Estimated by a model fitted to DFT

Crystal, Space group, System, Functional, Remark, Result
silicon carbide, "P63mc, hexagonal", "vacancy-assisted diffusion of substitutional oxygen on carbon sites, 4H, charge state -2", estimated r2SCAN meta-GGA, -, migration barrier 3.76 eV
monoclinic hafnium oxide, -, hafnium-site molybdenum neighboring hafnium-site magnesium (MoHf–MgHf), ML-HSE06 hybrid DFT, -, binding energy (positive if they attract) (Mg_Hf(-2) + Mo_Hf(-1) → Mg_Hf–Mo_Hf(-3)) -0.35 eV
gallium phosphide, -, "zirconium hopping between interstitial positions, charge state +1", surrogate r2SCAN meta-GGA, -, migration barrier 1.9 eV
alpha-Al2O3, R-3c, Nb on Al's site next to interstitial Co, ML-HSE06 hybrid DFT, shallow levels aren't counted, transition level below conduction band (+1/0) 1.93 eV
wurtzite AlN, P63mc, Be on Al's site next to Fe on Al's site, surrogate HSE06 hybrid DFT, shallow levels aren't counted, transition level above valence band (0/-1) 1.19 eV
germanium, -, "ruthenium hopping between interstitial positions, charge state 0", estimated HSE06 hybrid DFT, -, migration barrier 0.71 eV
wurtzite GaN, P63mc, C on Ga's site next to Ca on Ga's site, estimated HSE06 hybrid DFT, shallow levels aren't counted, transition level below conduction band (+1/0) 2.37 eV
silicon, -, fluorine interstitial neighboring chlorine on a lattice site (F_i–Cl_Si), estimated HSE06 hybrid DFT, -, binding energy (positive if they attract) (Cl_Si(+1) + F_i(+1) → Cl_Si–F_i(+2)) 2.08 eV